Machine-learning estimates, not calculations

According to surrogate r²SCAN+rVV10, orthorhombic PtSi(011) on fcc Rh(100) has a work of separation W$_{sep}$ of 4.24 J m-2.

According to surrogate r²SCAN+rVV10, Im-3m W(111) on R-3m MoB2(10-14) has a work of separation W$_{sep}$ of 4.34 J m-2.

At the surrogate r²SCAN+rVV10 level, orthorhombic CaH$_2$(100) on rhombohedral SbI$_3$(0001) shows a work of separation W$_{sep}$ of 0.31 J m-2.

At the surrogate r²SCAN+rVV10 level, P4132 Mo3Al2C(110) on Pm-3n V3Sb(110) shows a work of separation W$_{sep}$ of 5.45 J m-2.

At the surrogate r²SCAN+rVV10 level, TiSi$_2$(111) [Fddd] on hexagonal Sm(0001) shows a work of separation W$_{sep}$ of 2.67 J m-2.

At the surrogate r²SCAN+rVV10 level, tetragonal BaNb$_4$O$_6$(001) on cubic CoAl$_2$O$_4$(100) (remark: this method failed a lab check: work of separation) shows a work of separation W$_{sep}$ of 2.02 J m-2.

At the surrogate r²SCAN+rVV10 level, Mo(110) on top of orthorhombic perovskite-type SrHfO$_3$(001) (remark: this method failed a lab check: a work of adhesion's change between two substrates) shows a work of separation W$_{sep}$ of 1.94 J m-2.

According to surrogate r²SCAN+rVV10, cubic LuMg(100) on hexagonal Ta$_2$AlC(0001) has a work of separation W$_{sep}$ of 3.57 J m-2.

At the surrogate r²SCAN+rVV10 level, Pm-3n V3Sb(111) on R-3m Cs2O(0001) (remark: this method failed a lab check: work of separation) shows a work of separation W$_{sep}$ of 0.43 J m-2.

At the surrogate r²SCAN+rVV10 level, tetragonal FeNi(001) on cubic RbI(100) (remark: this method failed a lab check: work of separation) shows a work of separation W$_{sep}$ of 0.35 J m-2.

At the surrogate r²SCAN+rVV10 level, tetragonal TaP(001) on tetragonal CuAu(110) shows a work of separation W$_{sep}$ of 3.95 J m-2.

According to surrogate r²SCAN+rVV10, P4/mbm V3B2(100) on I4/mmm KrF2(101) (remark: this method failed a lab check: work of separation) has a work of separation W$_{sep}$ of 6.02 J m-2.

At the surrogate r²SCAN+rVV10 level, cubic LaZn(110) on cubic YIr$_2$(111) shows a work of separation W$_{sep}$ of 3.04 J m-2.

At the surrogate r²SCAN+rVV10 level, hexagonal Ti(10$\bar{1}$1) on hexagonal MoN(11$\bar{2}$0) shows a work of separation W$_{sep}$ of 5.27 J m-2.

At the surrogate r²SCAN+rVV10 level, Fddd TiGe2(010) on R-3 YI3(0001) (remark: this method failed a lab check: work of separation) shows a work of separation W$_{sep}$ of 0.27 J m-2.

According to surrogate r²SCAN+rVV10, cubic HfO$_2$(111) on cubic CuI(100) has a work of separation W$_{sep}$ of 0.41 J m-2.

According to surrogate r²SCAN+rVV10, rhombohedral Bi$_2$Se$_3$(0001) on α-GaGeTe(0001) has a work of separation W$_{sep}$ of 0.29 J m-2.

At the surrogate r²SCAN+rVV10 level, tetragonal FeNi(100) on orthorhombic HfSi(210) shows a work of separation W$_{sep}$ of 3.36 J m-2.

At the surrogate r²SCAN+rVV10 level, orthorhombic ZrSi(001) on anti-Ruddlesden-Popper Ca$_4$P$_2$O(101) (remark: this method failed a lab check: work of separation) shows a work of separation W$_{sep}$ of 1.23 J m-2.

At the surrogate r²SCAN+rVV10 level, rutile IrO$_2$(100) on antifluorite K$_2$S(110) (remark: this method failed a lab check: work of separation) shows a work of separation W$_{sep}$ of 1.29 J m-2.

According to surrogate r²SCAN+rVV10, P-3m1 TiTe2(0001) on R-3m Ca2AsI(0001) (remark: this method failed a lab check: work of separation) has a work of separation W$_{sep}$ of 0.16 J m-2.

According to surrogate r²SCAN+rVV10, bcc V(111) on orthorhombic IrSi(010) has a work of separation W$_{sep}$ of 4.74 J m-2.

According to surrogate r²SCAN+rVV10, Cu$_3$Au(111) on top of aluminium diboride-type ScB$_2$(10$\bar{1}$1) (remark: this method has passed no lab check, and failed one on pairs that react) has a work of separation W$_{sep}$ of 2.87 J m-2.

At the surrogate r²SCAN+rVV10 level, fcc Co(111) on paraelectric BaAl$_2$O$_4$(0001) (remark: this method failed a lab check: work of separation) shows a work of separation W$_{sep}$ of 1.2 J m-2.